Rough figures, taken from calculations and perturbed at random.

Approximate hybrid DFT (HSE06) binding energy (positive if they attract) (between neutral defects) for a vacancy–vacancy defect pair (Va_In–Va_O) in monoclinic indium gallium zinc oxide (P2/m, ordered alloy) (remark: the host may rearrange around v_In(0)): about 4.92 eV.
The approximate hybrid DFT (HSE06) prediction for the binding energy (positive if they attract) (between neutral defects) of a C–Sc defect pair (C_N–Sc_Al) in wurtzite aluminium nitride (P63mc) is about 0.30 eV.
The approximate hybrid DFT (HSE06) data give the binding energy (positive if they attract) (between neutral defects) for a N–Si defect pair (N_O–Si_Zn) in wurtzite zinc monoxide (P63mc) as about 2.91 eV.
Method: approximate hybrid DFT (HSE06); property: binding energy (positive if they attract) (between neutral defects); structure: a Hf–Si defect pair (Hf_Al–Si_Al) in wurtzite aluminium nitride; value: about 1.38 eV.
The binding energy (positive if they attract) (between neutral defects) obtained with approximate hybrid DFT (HSE06) for an Y–H defect pair (Y_Ca–H_i) in fluorite calcium difluoride is 3.97 eV.
Checked the approximate hybrid DFT (HSE06) binding energy (positive if they attract) (between neutral defects) for a vacancy–vacancy defect pair (Va_Se–Va_Se) in 2H-tungsten(IV) selenide and got about 0.3 eV.
Our approximate hybrid DFT (HSE06) estimate of the binding energy (positive if they attract) (between neutral defects) for a Mg–Zn defect pair (Mg_Ga–Zn_Ga) in cubic gallium monophosphide is -0.16 eV.
Density functional theory with approximate hybrid DFT (HSE06) puts the binding energy (positive if they attract) (between neutral defects) for a Ba–Lu defect pair (Ba_Hf–Lu_Hf) in monoclinic hafnium dioxide (remark: the host may rearrange around Ba_Hf–Lu_Hf(0); the host may rearrange around Ba_Hf(0)) at about 0.40 eV.
Result for Sn on Ge's site next to a vacancy of Ge in diamond-cubic Ge (Fd-3m), approximate hybrid DFT (HSE06) level, binding energy (positive if they attract) (between neutral defects): about 0.6 eV.
The short answer is that the approximate hybrid DFT (HSE06) binding energy (positive if they attract) (between neutral defects) for an O–Ti defect pair (O_N–Ti_Al) in wurtzite aluminium nitride is about 1.17 eV.
Based on approximate hybrid DFT (HSE06), the binding energy (positive if they attract) (between neutral defects) for a Ca–Mg defect pair (Ca_Zr–Mg_Zr) in monoclinic zirconium oxide (P21/c) (remark: the host may rearrange around Ca_Zr–Mg_Zr(0); the host may rearrange around Ca_Zr(0)) is estimated at about 0.5 eV.
Here the binding energy (positive if they attract) (between neutral defects) for Be on Al's site next to Te on As's site in zinc-blende AlAs (F-43m) is given by approximate hybrid DFT (HSE06) as 2.62 eV.
Using approximate hybrid DFT (HSE06), we find that the binding energy (positive if they attract) (between neutral defects) for Mg on Al's site next to interstitial Cu in α-Al2O3 (R-3c) (remark: Mg_Al–Cu_i can rearrange into a lower defect) is about 7.53 eV.
Within approximate hybrid DFT (HSE06), the binding energy (positive if they attract) (between neutral defects) for a B–N defect pair (B_Si–N_C) in 4H-carborundum comes to 3.58 eV.
If you need the binding energy (positive if they attract) (between neutral defects) for Al on Ge's site next to P on Ge's site in diamond-cubic Ge (Fd-3m), approximate hybrid DFT (HSE06) gives about 1.49 eV.
The approximate hybrid DFT (HSE06) result for the binding energy (positive if they attract) (between neutral defects) of a N–Sn defect pair (N_O–Sn_Si) in alpha-quartz silicon(IV) oxide is about 0.24 eV.
With approximate hybrid DFT (HSE06), the binding energy (positive if they attract) (between neutral defects) for a F–Sc defect pair (F_O–Sc_Hf) in baddeleyite-type hafnium dioxide is 5.87 eV.
Note on a Ge–vacancy defect pair (Ge_Si–Va_Si) in low quartz (silicon(IV) oxide) (remark: Ge_Si–v_Si can rearrange into a lower defect): binding energy (positive if they attract) (between neutral defects) with approximate hybrid DFT (HSE06) is 0.10 eV.
